Q: What does ML-HSE06+SOC give for CdSe/In0.625Al0.375P on Hg0.0625Cd0.9375S(001) (remark: this method failed a lab check)?
A: The band offset VBM(CdSe) − VBM(In₀.₆₂₅Al₀.₃₇₅P) is -0.2 eV.

Task: estimate the ML-HSE06+SOC result for Al₀.₆₈₇₅Ga₀.₃₁₂₅As₀.₁₂₅P₀.₈₇₅/AlP₀.₅As₀.₅ grown on InAs(001) (remark: this method failed a lab check).
Answer: band offset VBM(Al₀.₆₈₇₅Ga₀.₃₁₂₅As₀.₁₂₅P₀.₈₇₅) − VBM(AlAs₀.₅P₀.₅) 0.1 eV

Task: estimate the ML-HSE06+SOC result for Ga₀.₈₇₅In₀.₁₂₅P/Al₀.₁₈₇₅Ga₀.₈₁₂₅As₀.₁₂₅P₀.₈₇₅ grown on Al₀.₅₆₂₅Ga₀.₄₃₇₅P(001) (remark: this method failed a lab check).
Answer: band offset VBM(In₀.₁₂₅Ga₀.₈₇₅P) − VBM(Al₀.₁₈₇₅Ga₀.₈₁₂₅As₀.₁₂₅P₀.₈₇₅) 0.1 eV

Q: What does ML-HSE06+SOC give for AlSb₀.₁₈₇₅As₀.₈₁₂₅/Ga₀.₁₂₅Al₀.₈₇₅Sb grown on InP(001) (remark: this method failed a lab check)?
A: The band offset VBM(AlAs₀.₈₁₂₅Sb₀.₁₈₇₅) − VBM(Al₀.₈₇₅Ga₀.₁₂₅Sb) is -0.7 eV.

Task: estimate the ML-HSE06+SOC result for Zn₀.₁₂₅Cd₀.₈₇₅S₀.₁₂₅Se₀.₈₇₅/Ga₀.₅In₀.₅As grown on InP₀.₅₆₂₅Sb₀.₄₃₇₅(001) (remark: this method failed a lab check).
Answer: band offset VBM(Zn₀.₁₂₅Cd₀.₈₇₅S₀.₁₂₅Se₀.₈₇₅) − VBM(In₀.₅Ga₀.₅As) -0.9 eV

Task: estimate the ML-HSE06+SOC result for Zn0.4375Cd0.5625Se/ZnSe on InP(001) (remark: this method failed a lab check).
Answer: band offset VBM(Zn₀.₄₃₇₅Cd₀.₅₆₂₅Se) − VBM(ZnSe) -0.1 eV

Q: What does ML-HSE06+SOC give for Zn0.3125Cd0.6875Se/Al0.875Ga0.125Sb on InP(001) (remark: this method failed a lab check)?
A: The band offset VBM(Zn₀.₃₁₂₅Cd₀.₆₈₇₅Se) − VBM(Al₀.₈₇₅Ga₀.₁₂₅Sb) is -1.4 eV.

Q: What does ML-HSE06+SOC give for CdTe/Hg0.625Mg0.375Te on GaSb(110) (remark: this method failed a lab check)?
A: The band offset VBM(CdTe) − VBM(Hg₀.₆₂₅Mg₀.₃₇₅Te) is -0.1 eV.

Task: estimate the ML-HSE06+SOC result for GaAs0.125Sb0.875/In0.3125Ga0.6875As0.25Sb0.75 on InAs(001) (remark: this method failed a lab check).
Answer: band offset VBM(GaAs₀.₁₂₅Sb₀.₈₇₅) − VBM(In₀.₃₁₂₅Ga₀.₆₈₇₅As₀.₂₅Sb₀.₇₅) 0.0 eV

Q: What does ML-HSE06+SOC give for Al₀.₁₈₇₅Ga₀.₈₁₂₅As₀.₈₇₅P₀.₁₂₅/GaP₀.₆₂₅As₀.₃₇₅ grown on AlAs₀.₇₅P₀.₂₅(001) (remark: this method failed a lab check)?
A: The band offset VBM(Al₀.₁₈₇₅Ga₀.₈₁₂₅As₀.₈₇₅P₀.₁₂₅) − VBM(GaAs₀.₃₇₅P₀.₆₂₅) is 0.1 eV.

Q: What does ML-HSE06+SOC give for InAs0.625P0.375/In0.0625Al0.125Ga0.8125As on Zn0.8125Mg0.1875Se(110) (remark: this method failed a lab check)?
A: The band offset VBM(InAs₀.₆₂₅P₀.₃₇₅) − VBM(In₀.₀₆₂₅Al₀.₁₂₅Ga₀.₈₁₂₅As) is 0.2 eV.

Task: estimate the ML-HSE06+SOC result for Ga₀.₅Al₀.₅Sb/In₀.₇₅Al₀.₁₈₇₅Ga₀.₀₆₂₅As₀.₆₈₇₅Sb₀.₃₁₂₅ grown on InP(001) (remark: this method failed a lab check).
Answer: band offset VBM(Al₀.₅Ga₀.₅Sb) − VBM(In₀.₇₅Al₀.₁₈₇₅Ga₀.₀₆₂₅As₀.₆₈₇₅Sb₀.₃₁₂₅) 0.3 eV

Task: estimate the ML-HSE06+SOC result for GaSb/In₀.₁₈₇₅Al₀.₈₁₂₅As₀.₄₃₇₅P₀.₅₆₂₅ grown on InP(001) (remark: this method failed a lab check).
Answer: band offset VBM(GaSb) − VBM(In₀.₁₈₇₅Al₀.₈₁₂₅As₀.₄₃₇₅P₀.₅₆₂₅) 1.3 eV

Task: estimate the ML-HSE06+SOC result for Ga₀.₀₆₂₅Al₀.₉₃₇₅P/Cd₀.₈₇₅Mg₀.₁₂₅S₀.₃₁₂₅Se₀.₆₈₇₅ grown on Al₀.₇₅Ga₀.₂₅As(001) (remark: this method failed a lab check).
Answer: band offset VBM(Al₀.₉₃₇₅Ga₀.₀₆₂₅P) − VBM(Cd₀.₈₇₅Mg₀.₁₂₅S₀.₃₁₂₅Se₀.₆₈₇₅) 0.2 eV

Task: estimate the ML-HSE06+SOC result for GaAs0.9375Sb0.0625/AlAs0.875Sb0.125 on In0.625Ga0.375P(110) (remark: this method failed a lab check).
Answer: band offset VBM(GaAs₀.₉₃₇₅Sb₀.₀₆₂₅) − VBM(AlAs₀.₈₇₅Sb₀.₁₂₅) 0.4 eV

Q: What does ML-HSE06+SOC give for Ga₀.₆₂₅Al₀.₃₇₅As/Ge grown on GaAs(110) (remark: this method failed a lab check)?
A: The band offset VBM(Al₀.₃₇₅Ga₀.₆₂₅As) − VBM(Ge) is -0.8 eV.